Surrogate-model predictions

Pm-3m LaPd3(110)/Im-3m Na(111) stack by ML-r2SCAN+rVV10 → W_sep 1.71 J/m^2
P63/mmc C(0001)/Pmc21 ScAlN2(010) [wurtzite (10-10)] stack by ML-r2SCAN+rVV10 (remark: this method failed a lab check: work of separation) → W_sep 0.58 J/m^2
I4/mcm W5Si3(100) on Pm-3m NbO(100) by ML-r2SCAN+rVV10 → W_sep 2.95 J/m^2
P-4m2 AlInP2(001) [zincblende (100)] on Cmc21 Rb2Se3(010) by ML-r2SCAN+rVV10 → W_sep 0.57 J/m^2
P63mc GaN(10-10)/C2/m GaTe(20-1) stack by ML-r2SCAN+rVV10 → W_sep 0.32 J/m^2
CoAl(110) on SrHfO3(001) (orthorhombic perovskite structure) by ML-r2SCAN+rVV10 (remark: this method failed a lab check: a work of adhesion's change between two substrates) → W_sep 1.43 J/m^2
Fm-3m DyH2(111) on P63/mmc Zr(0001) by ML-r2SCAN+rVV10 → W_sep 2.23 J/m^2
P63/mmc Er(0001)/C2/c CaAl4O7(100) stack by ML-r2SCAN+rVV10 (remark: this method failed a lab check: work of separation) → W_sep 1.74 J/m^2